Estimated by a model fitted to DFT

P-6m2 WN(10-10)/R-3m HgIn(01-12) stack by surrogate r²SCAN+rVV10 → work of separation 0.9 J m-2
Pnma ZrPtGe(100)/Fm-3m YP(100) stack by surrogate r²SCAN+rVV10 → work of separation 2.29 J m-2
Cmcm HfGe2(001)/Pbca ZnAs(010) stack by surrogate r²SCAN+rVV10 (remark: this method failed a lab check: work of separation) → work of separation 1.33 J m-2
Fm-3m Co2MnSi(110)/P43212 SiO2(101) stack by surrogate r²SCAN+rVV10 (remark: this method failed a lab check: work of separation) → work of separation 1.53 J m-2
Pnma Pt2Ge3(001)/Ibam Ba2ZnBi2(110) stack by surrogate r²SCAN+rVV10 (remark: this method failed a lab check: work of separation) → work of separation 1.09 J m-2
P63/mmc Ru(10-10)/I4/m Nb21S8(100) stack by surrogate r²SCAN+rVV10 → work of separation 4.48 J m-2
P63/mmc CuScO2(11-22) on Pmc21 AlInN2(100) [wurtzite (11-20)] by surrogate r²SCAN+rVV10 → work of separation 2.49 J m-2
P4/mmm TiAl(001) on R-3m Ba3As2O8(01-15) by surrogate r²SCAN+rVV10 (remark: this method failed a lab check: work of separation) → work of separation 2.36 J m-2
Pm-3m LuMg(100)/P-3m1 MgCl2(0001) stack by surrogate r²SCAN+rVV10 (remark: this method failed a lab check: work of separation) → work of separation 0.28 J m-2
Fm-3m RbBr(110)/I-42d CuBS2(101) stack by surrogate r²SCAN+rVV10 → work of separation 0.46 J m-2
HfN(110)–Zr(0001) interface by surrogate r²SCAN+rVV10 (remark: this method has passed no lab check, and failed one on pairs that react) → work of separation 4.1 J m-2
R3m GeTe(11-20)/Fm-3m Xe(100) stack by surrogate r²SCAN+rVV10 → work of separation 0.18 J m-2
Im-3m Fe(110)/P-6m2 WN(0001) stack by surrogate r²SCAN+rVV10 → work of separation 5.96 J m-2
F-43m AlAs(111)A on F-43m InP(111)B by surrogate r²SCAN+rVV10 → work of separation 2.44 J m-2
Cmcm ScGe2(010)/Fm-3m YB12(110) stack by surrogate r²SCAN+rVV10 → work of separation 2.75 J m-2
Im-3m Ta(100)/P42/mnm GeO2(110) stack by surrogate r²SCAN+rVV10 (remark: this method failed a lab check: work of separation) → work of separation 2.55 J m-2
P63/mmc Ti2AlC(0001)/P42/mnm IrO2(101) stack by surrogate r²SCAN+rVV10 → work of separation 6.42 J m-2
Fm-3m RbI(100)/P4/mbm KAlF4(001) stack by surrogate r²SCAN+rVV10 → work of separation 0.24 J m-2
P6/mmm YCu5(10-10) on Cmc21 MoP2(010) by surrogate r²SCAN+rVV10 → work of separation 2.83 J m-2
P-4m2 Ga2AsP(100) [zincblende (110)]/F-43m GaN(110) stack by surrogate r²SCAN+rVV10 → work of separation 1.68 J m-2
P-6m2 MoP(10-11) on Pnma BaCeO3(001) by surrogate r²SCAN+rVV10 (remark: this method failed a lab check: work of separation) → work of separation 1.88 J m-2
C2/c Li3TaO4(001)/Fd-3m MgAl2O4(100) stack by surrogate r²SCAN+rVV10 → work of separation 1.6 J m-2
P63/mmc Ru2B3(10-11)/F-43m GaSb(100) stack by surrogate r²SCAN+rVV10 (remark: this method failed a lab check: work of separation) → work of separation 2.13 J m-2
P6/mmm YbSi2(10-11)/I4/mmm TiH2(101) stack by surrogate r²SCAN+rVV10 → work of separation 1.7 J m-2
Sc(0001) on Si-ended Ti3SiC2(0001) (312 MAX structure) by surrogate r²SCAN+rVV10 (remark: this method has passed no lab check, and failed one on pairs that react) → work of separation 4.15 J m-2
RuB2(210)–Al(111) interface by surrogate r²SCAN+rVV10 (remark: this method has passed no lab check, and failed one on pairs that react) → work of separation 2.74 J m-2
Pnma Co2Si(100)/Cmcm TiSi2(010) stack by surrogate r²SCAN+rVV10 → work of separation 5.6 J m-2
R-3m Ti8C5(01-12)/F-43m TbNiSb(110) stack by surrogate r²SCAN+rVV10 (remark: this method failed a lab check: work of separation) → work of separation 2.34 J m-2
Fm-3m Fe3Al(110)/R-3m BaTiF6(01-12) stack by surrogate r²SCAN+rVV10 (remark: this method failed a lab check: work of separation) → work of separation 0.71 J m-2
P63mc Ru7B3(10-10)/C2/m TaSb2(20-1) stack by surrogate r²SCAN+rVV10 → work of separation 2.83 J m-2
Cmce P(010)/F-43m InSb(100) stack by surrogate r²SCAN+rVV10 → work of separation 0.37 J m-2
P-62m Pd2Si(11-21)/Fm-3m BaF2(110) stack by surrogate r²SCAN+rVV10 (remark: this method failed a lab check: work of separation) → work of separation 0.53 J m-2